Output of a DFT surrogate for materials that may not exist:

According to ML-r2SCAN+rVV10, (Y2O3)0.412(Ta2O5)0.269(SiO2)0.319 glass (remark: a learned potential made the glass) has a dens. of 5.86 g/cm^3.

According to ML-r2SCAN+rVV10, a-Hf0.57Zr0.31Si0.12OxNy (N/(N+O) = 0.5) (remark: a learned potential made the glass) has a dens. of 7.92 g/cm^3.

At the ML-r2SCAN+rVV10 level, amorphous Ta67Ca23Te10 oxide (remark: a learned potential made the glass) shows a dens. of 6.74 g/cm^3.

According to ML-r2SCAN+rVV10, (SiO2)0.646(B2O3)0.22(HfO2)0.134 glass (remark: a learned potential made the glass) has a dens. of 2.78 g/cm^3.

At the ML-r2SCAN+rVV10 level, (P2O5)0.515(WO3)0.485 glass (remark: a learned potential made the glass) shows a dens. of 3.79 g/cm^3.

At the ML-r2SCAN+rVV10 level, amorphous Ge53Si9As5Te33 (remark: a learned potential made the glass) shows a dens. of 5.17 g/cm^3.

At the ML-r2SCAN+rVV10 level, (SiO2)0.701(Sc2O3)0.156(B2O3)0.143 glass (remark: a learned potential made the glass) shows a dens. of 2.51 g/cm^3.

According to ML-r2SCAN+rVV10, (TeO2)0.56(SiO2)0.39(TiO2)0.05 glass (remark: a learned potential made the glass) has a dens. of 4.36 g/cm^3.

According to ML-r2SCAN, amorphous Ti48Zr34Fe18 (remark: a learned potential made the glass) has a dens. of 5.86 g/cm^3.

According to ML-r2SCAN, W51Co33B16 glass (remark: a learned potential made the glass) has a dens. of 15.18 g/cm^3.

At the ML-r2SCAN level, Fe35Co27Ta13P25 glass (remark: a learned potential made the glass) shows a dens. of 9.13 g/cm^3.

According to ML-r2SCAN+rVV10, amorphous Sb50Si13S37 (remark: a learned potential made the glass) has a dens. of 4.27 g/cm^3.

According to ML-r2SCAN+rVV10, Si0.58Y0.36Al0.06O1.01N0.52 glass (remark: a learned potential made the glass) has a dens. of 3.77 g/cm^3.

At the ML-r2SCAN+rVV10 level, (SiO2)0.87(Ga2O3)0.13 glass (remark: a learned potential made the glass) shows a dens. of 2.64 g/cm^3.

According to ML-r2SCAN+rVV10, amorphous P52Si38Sr10 oxide (remark: a learned potential made the glass) has a dens. of 2.60 g/cm^3.

At the ML-r2SCAN level, Co68P24C8 glass (remark: a learned potential made the glass) shows a dens. of 7.61 g/cm^3.

According to ML-r2SCAN+rVV10, (Al2O3)0.505(Ta2O5)0.33(TiO2)0.165 glass (remark: a learned potential made the glass) has a dens. of 5.43 g/cm^3.

According to ML-r2SCAN+rVV10, Ga38Ge38Te24 glass (remark: a learned potential made the glass) has a dens. of 5.41 g/cm^3.

At the ML-r2SCAN+rVV10 level, (HfO2)0.473(Al2O3)0.212(ZrO2)0.315 glass (remark: a learned potential made the glass) shows a dens. of 6.58 g/cm^3.

According to ML-r2SCAN+rVV10, amorphous Nb88Si7Ti5 oxide (remark: a learned potential made the glass) has a dens. of 3.99 g/cm^3.

At the ML-r2SCAN+rVV10 level, In18Sb5Se77 glass (remark: a learned potential made the glass) shows a dens. of 4.99 g/cm^3.

At the ML-r2SCAN+rVV10 level, Si0.76B0.16Al0.08O0.646N0.823 glass (remark: a learned potential made the glass) shows a dens. of 2.68 g/cm^3.

According to ML-r2SCAN+rVV10, (Ga2O3)0.314(SiO2)0.571(La2O3)0.114 glass (remark: a learned potential made the glass) has a dens. of 4.14 g/cm^3.

At the ML-r2SCAN level, Co46Ga11B30P13 glass (remark: a learned potential made the glass) shows a dens. of 7.07 g/cm^3.

According to ML-r2SCAN+rVV10, amorphous Hf92Al8 oxynitride with 76% N (remark: a learned potential made the glass) has a dens. of 9.93 g/cm^3.

According to ML-r2SCAN+rVV10, Ag30Te70 glass (at.%) (remark: a learned potential made the glass) has a dens. of 6.89 g/cm^3.

At the ML-r2SCAN+rVV10 level, Ge33Te24S43 glass (remark: a learned potential made the glass) shows a dens. of 3.84 g/cm^3.

According to ML-r2SCAN, Zr55Mo45 glass (remark: a learned potential made the glass) has a dens. of 7.82 g/cm^3.

At the ML-r2SCAN level, Fe57Zr14Co13B16 glass (remark: a learned potential made the glass) shows a dens. of 7.37 g/cm^3.

According to ML-r2SCAN+rVV10, Si0.46W0.41Zr0.13O0.964N0.964 glass (remark: a learned potential made the glass) has a dens. of 5.72 g/cm^3.

At the ML-r2SCAN+rVV10 level, (SiO2)0.422(Al2O3)0.205(SrO)0.373 glass (remark: a learned potential made the glass) shows a dens. of 3.27 g/cm^3.

At the ML-r2SCAN level, amorphous Zr76B13P11 (remark: a learned potential made the glass) shows a dens. of 6.20 g/cm^3.